Surrogate-model predictions

| Compound | Functional | Work of separation [J/m²] |
|---|---|---|
| hexagonal Ni3N (10-11) deposited on hexagonal AlB2 (10-11) | ML-estimated r2SCAN+rVV10 | 4.6 |